A fitted model's guesses for known or invented materials (not calculations).

OsPt on an alumina substrate; ML-r²SCAN (remark: a learned potential made the glass; this method failed a lab check); effective work function: 5.09 eV
Hf5Mg13Cu5BMo2 [Cmcm], (001) surface; ML-r²SCAN; work function: 3.57 eV